Predictions of a model fitted to DFT for real and hypothetical materials (not calculations)

ML-r2SCAN+rVV10 shifted to the HSE06 gap run on hexagonal K2BeGeS4 [P61] finished: η_max of an ideal 0.5 μm thick solar cell (direct transitions only) = 0.2 %
ML-r²SCAN run on CoSe2 [Pbcn] finished: abs((N_↑ − N_↓)/(N_↑ + N_↓)) at EF = 100.0 %